TmYO2FCl (P3m1, #156), temperature: 300 / ML-r2SCAN+D4 / average LTC at room temperature excluding isotope scattering, from r2SCAN Boltzmann transport calculations 10.5 W/(m·K)
La2InSe(113) slab (P4/mmm, #123) / ML-r2SCAN / WF 2.98 eV
amorphous Co69B11Ta12Y8 / ML-r2SCAN (remark: a learned potential made the glass) / ΔE_f 0.01 eV atom⁻¹
Te2O5(001) [P21]/Na2Te(110) [Fm-3m] stack / ML-r2SCAN+rVV10 with HSE06 band edges / VBO (Te2O5 − Na2Te) -2.38 eV
Ba3PI2 (C2/m, #12) / ML-HSE06 / estimated bandgap energy 0.00 eV
HfSnO4 (Pca21) / ML-r2SCAN / modulus of rigidity (G) 91 GPa
Ga (I41/amd), dilute S solute / ML-r2SCAN / enthalpy of solution from the pure element 0.46 eV
non-crystalline Si14As13Se73 / an ML model of a learned potential / mass density 3.70 g cm⁻³
NiW2Se4Br2 (P-3m1), (01-11) surface / ML-r2SCAN+rVV10 / ionisation energy 5.33 eV
ordered CoAs0.5Sb0.5 (Pmn21, #31) / ML-HSE06 / estimated bandgap energy 0.00 eV
ordered GeSe0.5S0.5 (Pmc21, #26), substitutional antimony impurity at the germanium site / ML-HSE06 (remark: further charges may be stable) / transition level ε(1+/0) measured from the VBM 1.25 eV
CaTi3PbO8 (Cm), (010) surface / ML-RPBE / energy of adsorption of CO (GGA-RPBE) -0.35 eV
LaSc3Te6(30-1) slab (P21/m, #11) / ML-r2SCAN / ionisation energy 5.35 eV
amorphous Se52Al48 oxynitride with 20% N / ML-r2SCAN (remark: a learned potential made the glass) / estimated E_g including tail states 2.64 eV
BaLu2O4 (Pnma, #62), vacancy-mediated barium self-diffusion, ion charge: 2, path: the easiest / ML-HSE06 on a learned potential's paths / diffusion energy barrier 0.67 eV
InP (P63mc, #186), substitutional bismuth impurity at the indium site, defect formation energy minimized over growth conditions / ML-r2SCAN+rVV10 with HSE06 band edges (remark: further charges may be stable) / E_form (E_F at midgap) 1.30 eV